Machine-learning estimates, not calculations

film of cubic La(110) on PtSn(10-11) by ML-r²SCAN+rVV10 => work of separation 3.39 J/m²
film of Pt3Si(110) on Ti3Al(10-10) by ML-r²SCAN+rVV10 => work of separation 5.14 J/m²
film of BiTi8O7(010) on Pt2Si3(10-10) by ML-r²SCAN+rVV10 => work of separation 1.71 J/m²
film of Ti2AlC(0001) on RuB2(100) by ML-r²SCAN+rVV10 => work of separation 4.85 J/m²
R-3m CaCN2(01-12) on I41/a SrAu2O4(112) by ML-r²SCAN+rVV10 => work of separation 0.96 J/m²
Fdd2 Ag2O3(010) on P-6m2 GaSe(0001) by ML-r²SCAN+rVV10 => work of separation 0.67 J/m²
film of PrMg(111) on Cu3Au(111) by ML-r²SCAN+rVV10 => work of separation 2.54 J/m²
film of Mo3Ga(100) on NiCl2(0001) by ML-r²SCAN+rVV10 (remark: this method failed a lab check: work of separation) => work of separation 0.66 J/m²
film of Pd3S(001) on PdHg(101) by ML-r²SCAN+rVV10 => work of separation 1.97 J/m²
C2/m TaSb2(10-1) on P-3m1 Ta2C(01-11) by ML-r²SCAN+rVV10 => work of separation 1.87 J/m²
film of LaPd3(110) on YSi(111) by ML-r²SCAN+rVV10 => work of separation 2.9 J/m²
film of Ti2O3(01-12) on K2SO4(100) by ML-r²SCAN+rVV10 (remark: this method failed a lab check: work of separation) => work of separation 0.8 J/m²
film of ZnTiO3(0001) on PbS(111) by ML-r²SCAN+rVV10 => work of separation 0.72 J/m²
Ni(001)/B-terminated ReB2(0001) (rhenium diboride structure) interface by ML-r²SCAN+rVV10 (remark: this method has passed no lab check, and failed one on pairs that react) => work of separation 4.51 J/m²
P6/mmm MgB2(10-10) on P63/mmc Be(10-11) by ML-r²SCAN+rVV10 => work of separation 3.6 J/m²
film of Th(100) on ZnSe2(110) by ML-r²SCAN+rVV10 (remark: this method failed a lab check: work of separation) => work of separation 3.21 J/m²
film of YCo5(10-10) on KI(100) by ML-r²SCAN+rVV10 (remark: this method failed a lab check: work of separation) => work of separation 0.7 J/m²
Pm-3m Ca3BiN(100) on F-43m VFeSb(110) by ML-r²SCAN+rVV10 => work of separation 1.61 J/m²
film of BaZnF4(010) on KErS2(10-14) by ML-r²SCAN+rVV10 => work of separation 0.63 J/m²
film of LaRh2(100) on Cs2S(100) by ML-r²SCAN+rVV10 (remark: this method failed a lab check: work of separation) => work of separation 0.94 J/m²
film of Ni3Sn4(001) on NbRh3(100) by ML-r²SCAN+rVV10 => work of separation 3.7 J/m²
film of Mo2N(100) on AlB2-type YSi2(10-11) by ML-r²SCAN+rVV10 => work of separation 2.28 J/m²
film of PrMg(100) on Ta2B(001) by ML-r²SCAN+rVV10 => work of separation 3.16 J/m²
film of Zr2Ni(101) on ZnCN2(110) by ML-r²SCAN+rVV10 (remark: this method failed a lab check: work of separation) => work of separation 1.7 J/m²
film of NdCd(110) on RbF(100) by ML-r²SCAN+rVV10 (remark: this method failed a lab check: work of separation) => work of separation 0.46 J/m²
film of MoP2(010) on CuAu3(111) by ML-r²SCAN+rVV10 => work of separation 1.74 J/m²
film of NiS(11-20) on NbIr(110) by ML-r²SCAN+rVV10 => work of separation 3.27 J/m²
Pm-3m RuAl(100) on I-42d CuAlS2(101) by ML-r²SCAN+rVV10 (remark: this method failed a lab check: work of separation) => work of separation 2.88 J/m²
Rh(111)/CoSi(110) (FeSi structure) interface by ML-r²SCAN+rVV10 (remark: this method has passed no lab check, and failed one on pairs that react) => work of separation 4.18 J/m²
I4/mcm Zr2Ni(110) on P63/mmc Er(10-10) by ML-r²SCAN+rVV10 => work of separation 2.99 J/m²
film of Ag2F(10-10) on XeF2(101) by ML-r²SCAN+rVV10 (remark: this method failed a lab check: work of separation) => work of separation 0.45 J/m²
Cmcm ZrSi(001) on Fm-3m Pd(111) by ML-r²SCAN+rVV10 => work of separation 4.26 J/m²